Learned estimates of DFT results for possibly hypothetical materials (not simulated directly):

When Ca2Hf3Ti15P10 [P3] is calculated with ML-DFT (r2SCAN), the plasma frequency ωp is 1.8 eV.
We ran ML-DFT (r2SCAN) on Fe2Pd9In [P4/mmm] and found that its plasma frequency ωp is 4.4 eV.